Formula & Space group & System & Method & Surface formation energy [J m-2] \\
\hline
TcInO$_{4}$ & I4$_{1}$md & (310) facet & ML-r2SCAN & 0.96 \\
Mn$_{2}$P & P$\bar{6}$m2 & (0001) facet & ML-r2SCAN & 1.50 \\
WKO$_{3}$ & Pm$\bar{3}$m & (210) facet & ML-r2SCAN+rVV10 & 1.51 \\
MnLa$_{6}$Te$_{2}$ & P$\bar{6}$2m & (20$\bar{2}$1) facet & ML-r2SCAN+rVV10 & 0.86 \\
Ga5GeSb3Te & C2221 & (501) surface & ML-r2SCAN+rVV10 & 0.71 \\
RbCd2MnO4(OH)4 & P-1 & (1-31) surface & ML-r2SCAN & 0.27 \\
Li2Al2O7 & I41md & (112) surface & ML-r2SCAN & 0.93 \\
NbMn$_{2}$C$_{3}$ & P$\bar{3}$m1 & (10$\bar{1}$4) facet & ML-r2SCAN & 1.42 \\
Zr2ZnSi3 & Cm & (111) surface & ML-r2SCAN & 1.44 \\
Pt$_{8}$Ca$_{2}$Si & Amm2 & (010) facet & ML-r2SCAN & 1.54 \\
Ru$_{2}$La$_{5}$ & C2/c & (20$\bar{1}$) facet & ML-r2SCAN & 0.81 \\
SnAg$_{2}$SbTe$_{4}$ & P2/m & (001) facet & ML-r2SCAN+rVV10 & 0.48 \\
Zn$_{3}$Ba$_{4}$Ge$_{3}$O$_{13}$ & P$\bar{4}$3n & (110) facet & ML-r2SCAN & 0.92 \\
Al$_{3}$Y$_{5}$La & P$\bar{6}$2m & (0001) facet & ML-r2SCAN & 1.13 \\
Ga$_{4}$Rh$_{2}$NiY & R$\bar{3}$m & (0001) facet & ML-r2SCAN & 1.31 \\
V2BiTc5 & P4/mmm & (113) surface & ML-r2SCAN & 2.08 \\